Estimated by a model fitted to DFT

Within ML-r²SCAN+rVV10, the In (101)/Ni3Si (110) interface is found to have a work of separation of 3.26 J/m².
Within ML-r²SCAN+rVV10, the TiW (110) [bcc (110)]/KLaO2 (10-14) interface (remark: this method failed a lab check: work of separation) is found to have a work of separation of 1.17 J/m².
the BaO (100)/InGaSb2 (001) [zincblende (100)] interface was studied in ML-r²SCAN+rVV10, where its work of separation equals 0.77 J/m².
Within ML-r²SCAN+rVV10, Pm-3n V3Sb(100) on Pm-3m Ca3SnO(100) (remark: this method failed a lab check: work of separation) is found to have a work of separation of 1.6 J/m².
Within ML-r²SCAN+rVV10, the TaRu (110)/TaAs (001) interface is found to have a work of separation of 5.3 J/m².
the YSb (100)/TiO (20-1) interface was studied in ML-r²SCAN+rVV10, where its work of separation equals 1.24 J/m².
the CrB4 (101)/Sb2Se3 (100) interface was studied in ML-r²SCAN+rVV10 (remark: this method failed a lab check: work of separation), where its work of separation equals 1.05 J/m².
the TiSi2 (111) (C49 type)–La (111) interface was studied in ML-r²SCAN+rVV10 (remark: this method has passed no lab check, and failed one on pairs that react), where its work of separation equals 2.85 J/m².
Within ML-r²SCAN+rVV10, the TiO (20-1)/Ag (100) interface is found to have a work of separation of 2.04 J/m².
the FeRh (100)/CaCl2 (110) interface was studied in ML-r²SCAN+rVV10 (remark: this method failed a lab check: work of separation), where its work of separation equals 0.68 J/m².
Within ML-r²SCAN+rVV10, the Ti-terminated 312 MAX-type Ti3AlC2 (0001)–La (001) interface (remark: this method has passed no lab check, and failed one on pairs that react) is found to have a work of separation of 2.44 J/m².
the Ba3V2O8 (01-12)/Sb2S3 (100) interface was studied in ML-r²SCAN+rVV10, where its work of separation equals 0.41 J/m².
Within ML-r²SCAN+rVV10, I-43m Pd16S7(110) on F-43m HoNiSb(110) (remark: this method failed a lab check: work of separation) is found to have a work of separation of 2.77 J/m².
the Cu3Sn (100)/RhF3 (01-12) interface was studied in ML-r²SCAN+rVV10 (remark: this method failed a lab check: work of separation), where its work of separation equals 1.84 J/m².
Within ML-r²SCAN+rVV10, the Ti5Se4 (110)/ThCu2P2 (0001) interface (remark: this method failed a lab check: work of separation) is found to have a work of separation of 0.93 J/m².
the hexagonal Co (0001)/Hf2Si (101) interface was studied in ML-r²SCAN+rVV10, where its work of separation equals 3.77 J/m².
the rock salt-type KCl (001)–Tl (0001) interface was studied in ML-r²SCAN+rVV10 (remark: this method failed a lab check: a work of adhesion's change between two substrates), where its work of separation equals 0.26 J/m².
the monoclinic Al2O3 (100)/SiSe2 (010) interface was studied in ML-r²SCAN+rVV10, where its work of separation equals 0.28 J/m².
Within ML-r²SCAN+rVV10, the TiRe (110)/GaP (110) interface (remark: this method failed a lab check: work of separation) is found to have a work of separation of 3.39 J/m².
Within ML-r²SCAN+rVV10, the Cu2SiSe3 (010)/PrScO3 (100) interface is found to have a work of separation of 1.33 J/m².
Within ML-r²SCAN+rVV10, the Cs2TeBr6 (100)/hexagonal GaN (11-20) interface is found to have a work of separation of 0.28 J/m².
R-3 MgTiO3(0001) on P6322 BaAl2O4(0001) was studied in ML-r²SCAN+rVV10, where its work of separation equals 2.64 J/m².
Within ML-r²SCAN+rVV10, the BaMg2As2 (0001)/GaP (110) interface is found to have a work of separation of 0.83 J/m².
R-3m RbLaS2(10-11) on Fm-3m SnTe(111) was studied in ML-r²SCAN+rVV10, where its work of separation equals 0.59 J/m².